Surrogate-model predictions

Task: estimate the ML-predicted r2SCAN+rVV10 result for NdS(100) on a PdP2O6(010) substrate (remark: this method failed a lab check: work of separation).
Answer: work of separation W_sep 1.5 J/m²

Task: estimate the ML-predicted r2SCAN+rVV10 result for Fd-3m TiW(110) [bcc (110)] on Pnma YScO3(100) (remark: this method failed a lab check: work of separation).
Answer: work of separation W_sep 2.2 J/m²

Task: estimate the ML-predicted r2SCAN+rVV10 result for a Rh(111)/ReO3(110) stack (remark: this method has passed no lab check, and failed one on pairs that react).
Answer: work of separation W_sep 0.9 J/m²

Task: estimate the ML-predicted r2SCAN+rVV10 result for MoC(11-20) on an AlB2-type YSi2(10-11) substrate.
Answer: work of separation W_sep 2.8 J/m²